Task: estimate the ML-r²SCAN with HSE06 band edges result for the NiB/GaAs(110) contact (remark: this method failed a lab check).
Answer: Schottky barrier to the valence band 0.65 eV

Task: estimate the ML-r²SCAN with HSE06 band edges result for PtGe2 on diamond(110) (remark: this method failed a lab check).
Answer: Schottky barrier to the valence band 1.04 eV

Q: What does ML-r²SCAN with HSE06 band edges give for the Ni3Sn4/O-terminated diamond(111) contact (remark: this method failed a lab check)?
A: The Schottky barrier to the valence band is 1.36 eV.

Task: estimate the ML-r²SCAN with HSE06 band edges result for the HfIr3/InP(100) contact (remark: this method failed a lab check).
Answer: Schottky barrier to the valence band 0.96 eV

Q: What does ML-r²SCAN with HSE06 band edges give for VN on ZnO(0001) (remark: this method failed a lab check)?
A: The Schottky barrier to the valence band is 2.78 eV.

Task: estimate the ML-r²SCAN with HSE06 band edges result for the TaAl3/In2AsP(110) contact (remark: this method failed a lab check).
Answer: Schottky barrier to the valence band 0.90 eV

Task: estimate the ML-r²SCAN with HSE06 band edges result for the MoNi4/InAlAs2(001) contact (remark: this method failed a lab check).
Answer: Schottky barrier to the valence band 0.71 eV

Q: What does ML-r²SCAN with HSE06 band edges give for Rh3Se8 on AlN(000-1) (remark: this method failed a lab check)?
A: The Schottky barrier to the valence band is 1.67 eV.

Q: What does ML-r²SCAN with HSE06 band edges give for PdH on AlAs(001) (remark: this method failed a lab check)?
A: The Schottky barrier to the valence band is 1.07 eV.

Q: What does ML-r²SCAN with HSE06 band edges give for the PtSn4/GaAs(110) contact (remark: this method failed a lab check)?
A: The Schottky barrier to the valence band is 0.46 eV.

Q: What does ML-r²SCAN with HSE06 band edges give for the Ti2In5/Ge(111) contact (remark: this method failed a lab check)?
A: The Schottky barrier to the valence band is 0.04 eV.

Task: estimate the ML-r²SCAN with HSE06 band edges result for La on ZnO(10-10) (remark: this method failed a lab check).
Answer: Schottky barrier to the valence band 2.79 eV

Task: estimate the ML-r²SCAN with HSE06 band edges result for the Y5Ge3/Si(100) contact (remark: this method failed a lab check).
Answer: Schottky barrier to the valence band 0.98 eV

Q: What does ML-r²SCAN with HSE06 band edges give for the MgRh/InP(100) contact (remark: this method failed a lab check)?
A: The Schottky barrier to the valence band is 1.00 eV.

Task: estimate the ML-r²SCAN with HSE06 band edges result for the ScP/α-Ga2O3(0001) contact (remark: this method failed a lab check).
Answer: Schottky barrier to the valence band 4.37 eV

Q: What does ML-r²SCAN with HSE06 band edges give for the Y5Sn3/SiGe(110) contact (remark: this method failed a lab check)?
A: The Schottky barrier to the valence band is 0.49 eV.

Task: estimate the ML-r²SCAN with HSE06 band edges result for the RhO2/3C-SiC(110) contact (remark: this method failed a lab check).
Answer: Schottky barrier to the valence band 1.33 eV

Task: estimate the ML-r²SCAN with HSE06 band edges result for the NbPt2/c-BN(110) contact (remark: this method failed a lab check).
Answer: Schottky barrier to the valence band 2.73 eV

Task: estimate the ML-r²SCAN with HSE06 band edges result for the TaNi2/ZnS(110) contact (remark: this method failed a lab check).
Answer: Schottky barrier to the valence band 2.04 eV

Task: estimate the ML-r²SCAN with HSE06 band edges result for the NbB2/c-BN(001) contact (remark: this method failed a lab check).
Answer: Schottky barrier to the valence band 2.92 eV

Task: estimate the ML-r²SCAN with HSE06 band edges result for the Ru/α-Ga2O3(0001) contact (remark: this method failed a lab check).
Answer: Schottky barrier to the valence band 3.32 eV

Q: What does ML-r²SCAN with HSE06 band edges give for the Y5Ge3/AlN(10-10) contact (remark: this method failed a lab check)?
A: The Schottky barrier to the valence band is 3.25 eV.

Task: estimate the ML-r²SCAN with HSE06 band edges result for the ScRu/AlGaSb2(110) contact (remark: this method failed a lab check).
Answer: Schottky barrier to the valence band 0.50 eV

Q: What does ML-r²SCAN with HSE06 band edges give for the TaNi2/AlGaSb2(110) contact (remark: this method failed a lab check)?
A: The Schottky barrier to the valence band is 0.44 eV.

Q: What does ML-r²SCAN with HSE06 band edges give for the CuAl/GaN(000-1) contact (remark: this method failed a lab check)?
A: The Schottky barrier to the valence band is 2.57 eV.

Q: What does ML-r²SCAN with HSE06 band edges give for the La2Ni3/CdSe(0001) contact (remark: this method failed a lab check)?
A: The Schottky barrier to the valence band is 2.04 eV.

Task: estimate the ML-r²SCAN with HSE06 band edges result for the MoIr/ZnSe(001) contact (remark: this method failed a lab check).
Answer: Schottky barrier to the valence band 0.98 eV

Task: estimate the ML-r²SCAN with HSE06 band edges result for Ti3Ir on ZnO(10-10) (remark: this method failed a lab check).
Answer: Schottky barrier to the valence band 2.75 eV

Q: What does ML-r²SCAN with HSE06 band edges give for VCoSi on SiGe(001) (remark: this method failed a lab check)?
A: The Schottky barrier to the valence band is 0.29 eV.

Task: estimate the ML-r²SCAN with HSE06 band edges result for Ta2Si on AlN(0001) (remark: this method failed a lab check).
Answer: Schottky barrier to the valence band 3.19 eV

Q: What does ML-r²SCAN with HSE06 band edges give for MoN on N-terminated diamond(110) (remark: this method failed a lab check)?
A: The Schottky barrier to the valence band is 2.57 eV.

Q: What does ML-r²SCAN with HSE06 band edges give for the TiCr2/H-terminated diamond(100) contact (remark: this method failed a lab check)?
A: The Schottky barrier to the valence band is 0.95 eV.